* Ni3CuSi4 (012) (space group P21/m): ML-RPBE adsorption energy of S by RPBE -1.04 eV
* W2Si3As3Se4 (21-31) (space group P-6): an ML model of the study of adsorption in HSE06+D4 (starting from r2SCAN+rVV10's structures) adsorption energy of O by HSE06+D4 -0.31 eV
* Pt4Ni11Al (201) (space group P-42m): ML-RPBE adsorption energy of C by RPBE 2.20 eV
* Mo2Zn17 (0001) (space group R-3m): ML-RPBE adsorption energy of CO by RPBE -1.36 eV
* Ti2Be3Si (space group P63/mmc), (10-10) surface: ML-RPBE adsorption energy of H by RPBE -0.87 eV
* PbHfO3 (space group I4/m), (310) surface: ML-r2SCAN meta-GGA adsorption energy of S by r2SCAN 0.36 eV
* Zr4Al2TlC3 (space group P-6), (21-30) surface: an ML model of the study of adsorption in HSE06+D4 (starting from r2SCAN's structures) adsorption energy of O by HSE06+D4 -2.55 eV
* Ni12Ga6TaTe12 (010) (space group P-1): ML-RPBE adsorption energy of N by RPBE 1.12 eV